compound, symmetry, case, method, result
V3TaPt2, P4/mmm, -, ML-DFT (r2SCAN), reflectivity at the dip wavelength 54.8 %
Cs2RbUF8 (cesium rubidium uranium fluoride), Pc, -, ML-r2SCAN+U, largest magnetic moment from the spin density integrated over an atomic sphere 0.93 Bohr magnetons
Sc3Zr2TaO9 (scandium zirconium tantalum oxide), C2/m, at 300 K, ML-r2SCAN+U, lattice thermal conductivity of a polycrystal with 100 nm grains 5.1 W/m-K
NiSb(10-10) [P63/mmc]/Rb2TeCl6(100) [Fm-3m], -, -, ML-r2SCAN+rVV10, shortest interfacial contact distance 3.39 Å
Ga8Te9Se3, P21/m, -, ML-r2SCAN shifted to the HSE06 gap+SOC, birefringence value (Δn) at λ = 589 nm 0.28
Mg2SnSe4, P2/m, -, ML-r2SCAN+rVV10, cohesive energy of the solid 3.54 eV atom⁻¹
intermetallic Ce8Zn5Co12Rh5, P4/mmm, -, ML-DFT (r2SCAN), electronic DOS at the Fermi energy 0.79 per eV per atom
Ba4SiP4, P-1, -, ML-r2SCAN+rVV10, m_h* (DOS) 2.35 m0
GeCa2S3, P-3m1, -, ML-r2SCAN+rVV10 and r2SCAN, Fröhlich coupling constant α for holes 2.96
intermetallic CuCaSn2, P21/m, -, ML-DFT (r2SCAN), Young's modulus (Y) 75 GPa
indium oxyhydroxide, Cmc21, -, ML-r2SCAN+U+rVV10, mass-specific isochoric heat capacity at 298 K 0.429 J/(g K)
HErSb, I4/mmm, -, ML-r2SCAN+rVV10, interband contribution to ε_2 at 1 eV 10.1